Task: estimate the ML-r2SCAN+U+rVV10 shifted to the HSE06 gap result for KBeBr3 (P-1, #2).
Answer: refractive index at 589 nm 1.77